Properties predicted by machine learning for real and hypothetical materials (not first-principles results):

We ran ML-r²SCANh on Ga4Zr3Mg3N10 (space group P-1, triclinic) (remark: without LO-TO splitting) and found that its top zone-centre optical mode is 778 cm⁻¹.
When the neodymium monoselenide (100)/germanium selenide (010) [Cmcm] interface is calculated with ML-r²SCAN+rVV10 with HSE06 band edges (remark: this method failed a lab check; 4f levels left out), the n-type barrier height is 0.01 eV.
We ran an ML model of a dielectric-dependent hybrid + spin-orbit coupling on the junction between silver niobate and potassium tantalate on a (001) SrTiO3 substrate (remark: this method failed a lab check) and found that its valence band offset E_v(AgNbO3) − E_v(KTaO3) is 1.06 eV.
When the (100) surface plane of Ba4Si23 (space group Pm-3n, cubic) is calculated with ML-r2SCAN, the specific surface energy is 0.56 J/m^2.